Rough figures, taken from calculations and perturbed at random

We ran approximate HSE06 on a phosphorus vacancy beside a Sn_In substitution in cubic InP (F-43m) and found that its binding energy evaluated at mid-gap is 0.35 eV.
We ran approximate HSE06 on the Ca_Al substitutional defect in the first coordination shell of C on the Al sublattice in α-Al2O3 and found that its pair binding energy (C_Al(+1) + Ca_Al(-1) → C_Al–Ca_Al(0)) is 0.61 eV.
We ran approximate HSE06 on the first-neighbour pair formed by substitutional Cl on the C site and C at a site normally held by Si in 4H-SiC (P63mc) (remark: C_Si–Cl_C can rearrange into a lower defect) and found that its position of the +3/+2 level above the VBM is 0.95 eV.
We ran approximate HSE06 on Ga substituting for Hf next to one N atom in place of a host O atom in Hf0.5Zr0.5O2 in hafnia's polar orthorhombic form, with Hf and Zr in alternate (001) planes (remark: Ga_Hf–N_O(+4) has rearranged away from the named sites) and found that its +4/+3 level, VBM-referenced is 1.38 eV.
We ran approximate HSE06 on the C_O substitutional defect immediately neighbouring Sn at a site normally held by Hf in monoclinic HfO2 and found that its thermodynamic +4/+2 level above the valence band is 2.4 eV.
We ran approximate HSE06 on the 1NN complex of N on the O sublattice with Mg substituting for Si in α-quartz SiO2 (P3221) (remark: Mg_Si–N_O(-3) may not be converged; Mg_Si–N_O can rearrange into a lower defect) and found that its transition level below conduction band (-2/-3) is 2.04 eV.
We ran approximate HSE06 on the interstitial Ta atom, q = +5 in zircon, ZrSiO4 and found that its hopping barrier for long-range diffusion (along [0 0 1]) is 0.99 eV.
When La on Zr's site next to Y on Zr's site in monoclinic ZrO2 is calculated with approximate HSE06 (remark: the host may rearrange around La_Zr–Y_Zr(+1)), the ε(+1/0) − E_V is 0.06 eV.
When an antimony atom occupying a germanium site beside gallium on the germanium site in diamond-cubic Ge is calculated with approximate HSE06, the binding energy (positive if they attract) (between neutral defects) is 1.45 eV.
We ran approximate HSE06 on Mg at a site normally held by Ga and the Li-on-Ga substitution side by side in wurtzite GaN and found that its transition level above valence band (-1/-2) is 1.12 eV.
When a complex of substitutional F on the O sublattice and N in place of one O atom in bixbyite Y2O3 is calculated with approximate HSE06, the energy lowering upon pairing, F_O(+1) + N_O(-1) → F_O–N_O(0) is 0.58 eV.
We ran approximate r2SCAN on interstitial arsenic diffusion in Si (Fd-3m) (diamond-cubic, charge +1) (remark: In r2SCAN a form with the displaced host atom further from the guest, or the host further rearranged, lies up to 0.1 eV below the lowest compact form) and found that its diffusion barrier (in all three dimensions) is 0.09 eV.
When the N_O-Sn_In complex in crystalline InGaZnO4, with Ga and Zn ordered in rows is calculated with approximate HSE06 (remark: N_O–Sn_In(+5) may not be converged; N_O(+4) may not be converged), the binding energy (positive if they attract) (N_O(+4) + Sn_In(+1) → N_O–Sn_In(+5)) is -1.15 eV.
When the Fe_Ga-Mg_Ga pair in monoclinic Ga2O3 is calculated with approximate HSE06, the binding energy with pair and constituents neutral is 0.45 eV.
We ran approximate HSE06 on C on N's site next to O on N's site in wurtzite AlN (P63mc) and found that its fixed-charge binding energy (q = 0) is 0.58 eV.
When the first-neighbour pair formed by one Al atom in place of a host C atom and P occupying one C site in diamond is calculated with approximate HSE06, the binding energy (positive if they attract) (Al_C(-1) + P_C(+1) → Al_C–P_C(0)) is -0.55 eV.
We ran approximate HSE06 on a complex of C replacing a N atom and Mg in place of one B atom in cubic BN and found that its energy lowering upon pairing, C_N(0) + Mg_B(-1) → C_N–Mg_B(-1) is 0.47 eV.
We ran approximate HSE06 on the N_O substitutional defect with the Ti-on-In substitution as its nearest neighbour in bixbyite In2O3 and found that its binding energy (positive if they attract) (N_O(-1) + Ti_In(+1) → N_O–Ti_In(0)) is 0.82 eV.
We ran approximate HSE06 on a nearest-neighbor pair of a Ga vacancy and As at a Ga site in zinc-blende GaAs (remark: As_Ga–v_Ga(+1) can rearrange into a lower defect; As_Ga–v_Ga can rearrange into a lower defect) and found that its ε(+1/0) measured down from the conduction band edge is 1.24 eV.
When a nearest-neighbor pair of La replacing a Sr atom and La on the Sr site in tetragonal SrTiO3 is calculated with approximate HSE06 (remark: sensitive to the host's soft mode; the perfect host can distort, which the reference lacks), the binding energy of the pair in charge state +2 is 0.03 eV.
We ran approximate HSE06 on the nearest-neighbour configuration of O at a site normally held by N and substitutional N on the O site in sinoite (Si2N2O) and found that its 0/-2 thermodynamic level (from VBM) is 4.86 eV.